Estimates, from a fitted model

Columns: ML-estimated optical dielectric constant; ML-estimated formation energy [eV/at.]; ML-estimated band gap [electronvolts]; ML-estimated total thermal conductivity [W/m·K]
Pr2Pt2O7, 6.0 -2.2 1.5 4.98
Sc2Ge1.75Si0.25O7, 3.58 -3.0 5.5 4.90
Cs2Eu3Cl9, 2.76 -2.6 3.1 1.02
ordered Ga0.875In0.125Sb, 14.9 -0.20 0.60 8.9
Rb2Sc2Cd3S7, 5.1 -1.5 2.7 1.30
Al0.3In0.7N, 5.6 -0.53 2.0 21.8
HoS2, 8.3 -1.9 2.0 2.59
PrGeAlS5, 6.0 -1.4 2.7 1.19
NaBBa0.4C3.6N4, 2.30 -0.18 6.5 2.50
Ca2ZrO4, 3.85 -3.6 5.7 4.23
La0.5Ga0.5As, 14.5 -1.0 0.54 2.25
MnRuO3, 9.9 -1.5 0.8 5.2
Cu2V1.94P0.06O7, 4.28 -1.8 2.1 2.22
GaI (space group P42/ncm), 7.3 -0.42 2.5 1.13
V3Bi5W2O21, 5.6 -1.9 2.5 1.32
KInCr2O8, 3.66 -1.8 2.4 2.87
SrCsLuGeO4, 3.87 -2.7 3.7 1.18
VAsO4, 4.00 -1.9 1.8 3.31
ErAl2As3, 9.9 -0.9 1.3 4.05
Gd3Er(BO3)4, 3.37 -3.4 6.2 3.76
KO4PPb, 3.30 -2.2 4.5 1.43
Tl4AlS8, 6.6 -0.46 1.8 0.57
CaScAsO, 7.6 -2.4 1.6 3.75
Ta4Cd3Fe6Sn2O24, 4.60 -2.2 2.2 1.99
orthorhombic TiAg8Se6 (space group Pna21), 9.3 -0.33 0.77 0.259
InB2N3, 4.97 -0.65 3.4 12.9
Sc2HgS4, 6.8 -1.6 1.7 2.05
Ga2Co0.9Cu0.1S4, 6.2 -0.8 2.0 4.23
SrCu5SnTe3S4, 9.3 -0.52 0.73 0.84
SrGa2S4, 4.85 -1.4 4.0 2.10
Fe2Mo3Se8, 14.2 -0.61 0.53 4.92
Se0.57Te0.43, 14.7 -0.03 1.1 1.41